At the ML-r2SCAN with HSE06 band edges level, a vacant arsenic site in Si7As16SeS40 in P-1 (in the growth limit that most favours this defect) (remark: further charges may be stable) shows a ΔHf (EF = E_VBM + Eg/2) of 0.65 eV.